Rough figures, taken from calculations and perturbed at random

Task: estimate the approximate HSE06 result for Sc on Si's site next to interstitial O in 4H-SiC in P63mc.
Answer: complex binding energy for (Sc(Si)–O(i))⁻¹ formed from Sc(Si)⁻¹ + O(i)⁰ (energy cost of separating the pair) 0.92 eV

Q: What does approximate HSE06 give for Hf on In's site next to W on In's site in InGaZnO4 in P2/m (an ordered alloy)?
A: The complex binding energy for EF at the CBM (energy cost of separating the pair) is -0.23 eV.

Q: What does approximate HSE06 give for an interstitial hydrogen atom adjacent to a scandium-on-gallium substitution in GaN?
A: The complex binding energy for (Sc(Ga)–H(i))⁻¹ formed from Sc(Ga)⁰ + H(i)⁻¹ (energy cost of separating the pair) is 0.94 eV.

Task: estimate the approximate HSE06 result for an yttrium-on-aluminum substitution adjacent to an yttrium-on-aluminum substitution in AlN.
Answer: complex binding energy for (Y(Al)–Y(Al))⁺¹ formed from Y(Al)⁰ + Y(Al)⁺¹ (energy cost of separating the pair) -0.31 eV

Task: estimate the approximate HSE06 result for an interstitial nickel atom adjacent to a selenium substitutional in Si.
Answer: complex binding energy for (Se(Si)–Ni(i))⁰ formed from Se(Si)⁰ + Ni(i)⁰ (energy cost of separating the pair) 0.17 eV

Q: What does approximate HSE06 give for a zinc-on-gallium substitution adjacent to a beryllium-on-gallium substitution in GaAs?
A: The complex binding energy for EF at the VBM (energy cost of separating the pair) is -0.29 eV.